Estimated by a model fitted to DFT

Ta2Si(112)/MgCl2(0001) stack
functional: estimated r2SCAN+rVV10
remark: this method failed a lab check: work of separation
work of separation per unit area: 0.42 J/m^2

CuPd(110) deposited on Ta-terminated TaB2(0001)
functional: estimated r2SCAN+rVV10
remark: this method has passed no lab check, and failed one on pairs that react
interface separation energy: 4.85 J/m^2

Ti5Te4(110)/CdSnAs2(110) stack
functional: estimated r2SCAN+rVV10
remark: this method failed a lab check: work of separation
work of separation per unit area: 0.74 J/m^2

BaCu4S3(010)/KrF2(101) stack
functional: estimated r2SCAN+rVV10
work of separation per unit area: 2.45 J/m^2

Pnma PdGe(111) on Pm-3m CoGa(111)
functional: estimated r2SCAN+rVV10
work of separation per unit area: 3.48 J/m^2

Sn(100)/Ca3SiO(110) stack
functional: estimated r2SCAN+rVV10
remark: this method failed a lab check: work of separation
work of separation per unit area: 1.19 J/m^2

Ti3InN(100)/ZnIn2Se4(100) stack
functional: estimated r2SCAN+rVV10
remark: this method failed a lab check: work of separation
work of separation per unit area: 1.91 J/m^2

Mo3Si(110)/V(110) stack
functional: estimated r2SCAN+rVV10
work of separation per unit area: 5.34 J/m^2